Learned estimates of DFT results (not first-principles results)

BiB4N4 (space group R-3m) was studied in ML-vdW-DF3-opt2, where its estimated E<sub>g</sub> equals 0.0 eV.
Within ML-r2SCAN+rVV10, SrCaNi3 (space group P-3m1) is found to have an estimated E<sub>g</sub> of 0.0 eV.
Within ML-r²SCAN, Ir<sub>3</sub>Ni<sub>21</sub>Np<sub>7</sub>Hf (space group P4/mmm, #123) is found to have an estimated E<sub>g</sub> of 0.0 eV.
Within ML-r²SCAN, Hg<sub>4</sub>Mg<sub>6</sub>Sr (space group I4/m, #87) is found to have an estimated E<sub>g</sub> of 0.0 eV.
ZrNa<sub>2</sub>Rb<sub>2</sub>Po<sub>4</sub> (space group Pnma, #62) was studied in ML-r2SCAN+rVV10, where its estimated E<sub>g</sub> equals 2.0 eV.
Au<sub>2</sub>O<sub>5</sub>As (space group Pc, #7) was studied in ML-r²SCAN, where its estimated E<sub>g</sub> equals 0.1 eV.
Within ML-r2SCAN+rVV10, FeBiAsO<sub>6</sub> (space group P312, #149) is found to have an estimated E<sub>g</sub> of 0.0 eV.
NiFe<sub>10</sub>ZnHf<sub>12</sub> (space group Immm, #71) was studied in ML-r²SCAN, where its estimated E<sub>g</sub> equals 0.0 eV.
BeCd<sub>2</sub>HgTe<sub>4</sub> (space group P2<sub>1</sub>, #4) was studied in ML-r2SCAN+rVV10, where its estimated E<sub>g</sub> equals 1.3 eV.
Within ML-r²SCAN, TaBa<sub>2</sub>RbO<sub>5</sub> (space group I-4m2, #119) is found to have an estimated E<sub>g</sub> of 3.6 eV.
Within ML-r²SCAN, Pt<sub>3</sub>V<sub>2</sub>MgGe<sub>3</sub> (space group Imm2, #44) is found to have an estimated E<sub>g</sub> of 0.5 eV.
Within ML-r²SCAN, Y4U15Ga10S6 (space group P4/nmm) is found to have an estimated E<sub>g</sub> of 0.0 eV.
Within ML-r²SCAN, Y<sub>3</sub>ZnON<sub>3</sub> (space group P1, #1) is found to have an estimated E<sub>g</sub> of 1.5 eV.
Within ML-r²SCAN, V<sub>6</sub>In<sub>2</sub>As<sub>4</sub>Pt<sub>2</sub>O<sub>27</sub> (space group R3, #146) is found to have an estimated E<sub>g</sub> of 1.1 eV.
MnMo<sub>2</sub>WB<sub>4</sub> (space group Amm2, #38) was studied in ML-r²SCAN, where its estimated E<sub>g</sub> equals 0.0 eV.
ordered Mg<sub>0.75</sub>Cd<sub>0.25</sub>O (space group Cm, #8) was studied in ML-r²SCAN, where its estimated E<sub>g</sub> equals 2.3 eV.